Machine-learning estimates, not calculations

ML-HSE predicts that a defect pair of a Si substitutional on Al and Mn at an interstitial site in theta-Al2O3 (remark: shallow levels aren't counted) has a (0/−) acceptor level below the conduction band of 0.54 eV.